La7 Lu1 Nd8 S24 in #156 / ML-r2SCAN+rVV10 / elastic stiffness C33 106 GPa
Bi5 F3 O15 Rh6 in #176 / ML-r²SCAN / elastic stiffness C33 183 GPa
Er1 Ga1 Hf6 Si2 in #82 / ML-r²SCAN / elastic stiffness C33 192 GPa
BaLaSe2 in R-3m / ML-r2SCAN+rVV10 / elastic stiffness C33 82 GPa
Bi10 O27 Ra8 in #148 / ML-r²SCAN / elastic stiffness C33 174 GPa
PtAu2O4 in P4/ncc / ML-r²SCAN / elastic stiffness C33 253 GPa
Cr1 F6 Xe1 in #20 / ML-r2SCAN+U+rVV10 / elastic stiffness C33 44 GPa
Ge4 Ir1 Rh1 Th2 in #38 / ML-r²SCAN / elastic stiffness C33 200 GPa